Estimated by a model fitted to DFT

## C (Fd-3m), F_C substitution next to Pd on the C site
ML-HSE06 results
pair binding energy at total charge 0: 5.66 eV

## bulk 2H-WSe2, Lu atom at an interstitial site, q = +3
estimated r2SCAN results
migration barrier: 1.51 eV

## 4H-SiC (#186), F-for-C substitution adjacent to vanadium in an interstitial position
ML-hybrid DFT (HSE06) results
remark: shallow levels aren't counted
transition level above valence band (+2/+1): 1.52 eV

## alpha-quartz SiO2, single As atom replacing Si with Be at a site normally held by Si as its nearest neighbour
ML-HSE06 results
remark: shallow levels aren't counted
transition level above valence band (-1/-3): 6.36 eV

## HfO2 (Pca21), O interstitial with the K-on-Hf substitution as its nearest neighbour
ML-predicted HSE06 results
remark: shallow levels aren't counted
ε(-1/-3) above the valence band maximum: 1.98 eV

## zinc-blende GaP, first-neighbour pair formed by interstitial H and one Cr atom in an interstitial position
ML-HSE06 results
remark: shallow levels aren't counted
position of the +1/0 level above the VBM: 0.88 eV

## monoclinic ZrO2 (P21/c), Se-on-O substitution next to one Fe atom in an interstitial position
ML-predicted HSE06 results
energy gain upon Se_O(0) + Fe_i(+1) → Se_O–Fe_i(+1): 0.3 eV

## Si2N2O (Cmc21), F on O's site next to Te on N's site
surrogate HSE06 results
E_B (neutral): 3.72 eV

## β-Ga2O3, complex of hafnium replacing a gallium atom and tantalum substituting for gallium
ML-HSE06 results
remark: shallow levels aren't counted
+3/+2 transition level relative to the CBM (downward): 1.21 eV

## crystalline InGaZnO4, with Ga and Zn ordered in rows, As on In's site next to Na on Zn's site
surrogate HSE06 results
binding energy of the complex formed via As_In(0) + Na_Zn(-1) → As_In–Na_Zn(-1): 0.25 eV

## bixbyite In2O3, complex of the Mg_In substitutional defect and Lu occupying one In site at nearest-neighbour separation
ML-estimated HSE06 results
remark: shallow levels aren't counted
transition level above valence band (0/-1): 0.84 eV

## SrTiO3, As interstitial in the +3 charge state, tetragonal
surrogate r2SCAN results
rate-limiting migration barrier: 1.09 eV

## ceria (CeO2) (Fm-3m), F on O's site next to interstitial H
ML-HSE06 results
association energy for F_O(+1) + H_i(0) → F_O–H_i(+1): 0.11 eV

## wurtzite BeO, carbon substituting for oxygen paired with lanthanum on the beryllium site
ML-estimated HSE06 results
energy lowering upon pairing, C_O(0) + La_Be(+1) → C_O–La_Be(+1): 1.69 eV

## GeO2 (P42/mnm), interstitial Cr, q = +3, rutile
ML-estimated r2SCAN results
hopping barrier for long-range diffusion: 1.66 eV

## cubic CaF2 (Fm-3m), vanadium interstitial migration, fluorite-type, +2 charge state
estimated r2SCAN results
migration barrier: 2.45 eV